About these data: all values are estimated by a machine-learned model of the named method and are neither calculated nor measured. Some random noise has been added.

The work of separation after relaxation that surrogate r2SCAN assigns to a layer of Pt(001) on a substrate of lithium niobate-type LiTaO3(10-10) with O at 0.59 monolayer coverage sandwiched between them (remark: not checked against measurements) is 0.8 J m-2.
Our surrogate r2SCAN+rVV10 estimate of the relaxed separation work (lower of the values for leaving the impurity on the film or on the substrate) for the interface between CuAu(101) and rock salt-type TaC(001) containing an amount of H equivalent to 2/3 ML (remark: this method has passed no lab check, and failed one on pairs that react) is 1.1 J m-2.
Entry for Sb(0001) on ilmenite-type MgTiO3(10-14) with H at a dose of 1.0e15 cm^-2 trapped beneath the film (remark: not checked against measurements): surrogate r2SCAN relaxed work of adhesion = about 0.0 J m-2.
Applied to the Zn(0001)/β-NaFeO2-type LiGaO2(100) boundary decorated with a sheet density of 3.2e14 Si atoms per cm² (remark: this method failed a lab check: a work of adhesion's change between two substrates), surrogate r2SCAN+rVV10 gives the film-substrate work of separation (including relaxation, with the impurity remaining on the surface where it is more stable) as 1.3 J m-2.
The entry for the CoAl(110)/TaN(10-10) (tungsten carbide type) interface after the addition of 9.2e14 atoms/cm² of N (remark: not checked against measurements) records the surrogate r2SCAN relaxed work of separation as 1.2 J m-2.
The value we adopt for the surrogate r2SCAN+rVV10 work of separation after relaxation of the Bi(0001)/MnP-type NiSi(011) interface after the addition of an amount of O equivalent to 2.43 ML (remark: this method has passed no lab check, and failed one on pairs that react) is about 0.55 J m-2.
For an overlayer of In(101) on rock salt-type VC(001) with 0.56 ML of N at the buried interface (remark: this method has passed no lab check, and failed one on pairs that react), surrogate r2SCAN+rVV10 gives the relaxed work of separation as about 1.2 J m-2.
For the Os(0001)/TiSi2(010) (C54 type) stack with 4.9 atoms/nm² of F between the layers (remark: not checked against measurements), surrogate r2SCAN gives the film-substrate work of separation (including relaxation, with the impurity remaining on the surface where it is more stable) as about 1.9 J m-2.
Entry for a film of Cr(110) on Zr-terminated 211 MAX-type Zr2SnC(0001) with O at 0.12 monolayer coverage at the interface (remark: this method has passed no lab check, and failed one on pairs that react): surrogate r2SCAN+rVV10 work of separation = about 3.7 J m-2.
In this work, the work of separation (relaxed separated slabs minus the joined interface, per unit area, with the impurity on its preferred side) for TiAl(101) on HfO2(210) (polar orthorhombic hafnia type) with 6.1e14 atoms/cm² of C trapped beneath the film (remark: not checked against measurements) at the surrogate r2SCAN level is 1.5 J m-2.
The surrogate r2SCAN prediction for the impurity-modified work of separation of Cu3Au(111) deposited over B impurities at 2.0e14 cm⁻² on Al-terminated 211 MAX-type Ti2AlN(0001) (remark: not checked against measurements) is 2.6 J m-2.
If surrogate r2SCAN+rVV10 is used for the Pd(001)/Al2O3(11-20) (corundum type) stack with B at an areal density of 12.6 nm^-2 between the layers (remark: this method failed a lab check: a work of adhesion's change between two substrates), the resulting impurity-modified work of separation is 1.2 J m-2.
For a system consisting of Ba(110) on calcium hexaboride-type LaB6(111) with F at 3/4 monolayer coverage trapped beneath the film (remark: not checked against measurements), the surrogate r2SCAN interfacial work of separation (both surfaces relaxed, impurity retained by the one that binds it more strongly) is 1.2 J m-2.
For In(101) on zircon-type HfSiO4(101) with 8.0 atoms of C per square nanometre between them (remark: not checked against measurements), the relaxed film-substrate work of separation at the surrogate r2SCAN level of theory is 0.8 J m-2.
